Machine-learning estimates, not calculations

crystal, method, remark, work of separation W_sep [J m⁻²]
Cu3Au-type HfIr3(110)/B3 BeTe(110), ML-r2SCAN+rVV10, this method failed a lab check: work of separation, 2.7
face-centered cubic Ac(111)/cementite-type Cr3C(010), ML-r2SCAN+rVV10, -, 3.22
cubic Cs2PtCl6(111)/rhombohedral ScCl3(0001), ML-r2SCAN+rVV10, -, 0.17
Cmcm ScSi(010) on P4/mbm Hf3Ge2(110), ML-r2SCAN+rVV10, -, 2.75
Fm-3m Rh2P(110) on Pnma YScO3(110), ML-r2SCAN+rVV10, this method failed a lab check: work of separation, 1.07
film of Ba(110) on C(001) (diamond type), ML-r2SCAN+rVV10, this method failed its lab check, 2.09
cubic SrTiO3(100)/cubic HgF2(100), ML-r2SCAN+rVV10, -, 1.63
tetragonal K2MgH4(001)/tetragonal NaMgAs(001), ML-r2SCAN+rVV10, -, 0.31
Pm-3m NbRh3(100) on P6/mmm HfB2(0001), ML-r2SCAN+rVV10, -, 6.33
cubic Co2MnGa(110)/rutile-type RuO2(100), ML-r2SCAN+rVV10, -, 3.05
Pnma NiGe(101) on P63/mmc NiAs(10-10), ML-r2SCAN+rVV10, -, 2.22
tetragonal Cr5B3(112)/CrB-type NiB(111), ML-r2SCAN+rVV10, -, 4.73
film of Au(111) on TiO2-ended cubic perovskite-structured BaTiO3(001), ML-r2SCAN+rVV10, this method failed a lab check: a work of adhesion's change between two substrates, 0.85
Fm-3m Cu(110) on Fm-3m LaMg3(110), ML-r2SCAN+rVV10, -, 2.45
Al(001) on Si2N2O(010) (sinoite structure), ML-r2SCAN+rVV10, this method failed its lab check, 1.76
I41md TaP(103) on Im-3m W(110), ML-r2SCAN+rVV10, -, 4.34